# Approximate values from a learned model for real and hypothetical materials

ML-r²SCAN run on Ni–Hf–B amorphous alloy (73 at.% Ni, 15 at.% Hf and 12 at.% B) (remark: a learned potential made the glass) finished: energy of formation ΔE_f = -0.25 eV per atom
ML-r²SCAN run on Zr3C gate electrode on Al2O3 (remark: a learned potential made the glass) finished: unrelaxed work of separation = 3.44 J m⁻²
ML-r2SCAN+rVV10 run on Na3Sc3NpS8 (R-3m) finished: estimated energy band gap = 1.25 eV
ML-r2SCAN+rVV10 with HSE06 band edges run on FeAl6(001) [Cmcm]/NiSi3P4(102) [I-42m] contact (remark: this method failed a lab check) finished: n-type barrier height = 0.51 eV
ML-r2SCAN+rVV10 with HSE06 band edges run on Fm-3m Al(100) on I-42d CdGeAs2(110) (remark: this method failed a lab check) finished: n-type barrier height = -0.09 eV
ML-r²SCAN run on Pb3Si gate electrode on Al2O3 (remark: a learned potential made the glass) finished: unrelaxed work of separation = 0.32 J m⁻²
ML-r2SCAN+rVV10 run on C4H13F2N5O2 (C2/c) finished: effective mass of holes = 10.5 m_0
ML-HSE06+SOC run on junction between InxAl1−xSb (x = 0.5625) and AlxGa1−xSb (x = 0.6875), (001) orientation, at the in-plane lattice constant of InP (remark: this method failed a lab check) finished: valence band offset E_v(In0.5625Al0.4375Sb) − E_v(Al0.6875Ga0.3125Sb) = 0.28 eV
an ML model of the study of adsorption in HSE06+D4 (starting from r2SCAN's structures) run on YCuO2 (I4/mmm), (107) surface finished: ΔE_ads(CH3) at the HSE06-D4 level = 1.01 eV
ML-r²SCAN run on IrPd gate electrode on SiO2 (remark: a learned potential made the glass; this method failed a lab check) finished: gate electrode EWF = 4.65 eV
ML-r²SCAN run on TiSi on amorphous Al2O3 (remark: a learned potential made the glass; this method failed a lab check) finished: gate electrode EWF = 3.86 eV
ML-r²SCAN run on Ag3 Ga4 La2 Rh1 (No. 115) finished: shear modulus G = 25.5 GPa
ML-r2SCAN+rVV10 run on bilayer ScSe3 (remark: this method failed a lab check) finished: ideal work of separation = 0.380 J m⁻²
ML-r²SCAN run on Cu3 Ir1 O5 (No. 4) finished: shear modulus G = 53 GPa
ML-HSE06 run on As3 Gd2 I2 O8 Sb1 (No. 5) finished: estimated energy band gap = 3.18 eV
ML-r2SCAN+rVV10 run on Pt3Sn(111)/TaN-terminated Ta2N(10−11) (ε-Fe2N type) stack (remark: this method failed a lab check) finished: work of separation W_sep = 2.98 J m⁻²
ML-r2SCAN+rVV10 with HSE06 band edges run on InGaAs2(100) [P-4m2] [zincblende (110)] with a NaBr(100) [Fm-3m] overlayer finished: valence band offset E_v(NaBr) − E_v(InGaAs2) = -2.61 eV
ML-r²SCAN run on As4 In5 P1 (No. 8) finished: m_e* = 0.050 m_0
ML-GW (G0W0@r2SCAN) run on Nd4Ge3S12 (R3c) (remark: 4f levels left out) finished: estimated energy band gap = 3.41 eV
ML-r2SCAN with HSE06's shift run on a-Lu–Ge–As–Sb (26 at.% Lu, 38 at.% Ge, 28 at.% As and 8 at.% Sb) (remark: a learned potential made the glass; this method failed a lab check) finished: estimated Tauc gap = 1.26 eV
ML-r2SCAN with HSE06 band edges run on Bi1 Gd1 S3 (No. 62), S-on-Gd antisite defect (SGd) (remark: further charges may be stable) finished: (0/-) thermodynamic transition level above the valence band edge = 0.95 eV
ML-r2SCAN+rVV10 run on amorphous hafnium germanium oxide (Hf0.82Ge0.18O2) (remark: a learned potential made the glass) finished: volumetric mass density = 8.55 g/cm3
ML-r2SCAN with HSE06 band edges run on PoO2 (Fm-3m), interstitial H (remark: further charges may be stable) finished: (+/0) thermodynamic transition level above the valence band edge = 2.54 eV
ML-r2SCAN+rVV10 with HSE06 band edges run on BaMoO4(001) [I41/a] with a PbTe(110) [Fm-3m] overlayer finished: valence band offset E_v(PbTe) − E_v(BaMoO4) = 3.65 eV